Input parameters for TbCo0.94Ni0.06In: ML-estimated electrical resistivity = 68 microhm-centimetres